Rough figures, taken from calculations and perturbed at random

| formula | space group | case | functional | result |
|---|---|---|---|---|
| 4H-SiC | P63mc | P atom occupying a C site beside Be substituting for Si | approximate HSE06 | binding energy with the Fermi level at the conduction band's bottom 1.75 eV |
| monoclinic HfO2 | P21/c | complex of the N-on-O substitution and Sr at a site normally held by Hf at nearest-neighbour separation | approximate HSE06 | binding energy (positive if they attract) (N_O(+1) + Sr_Hf(-2) → N_O–Sr_Hf(-1)) 1.42 eV |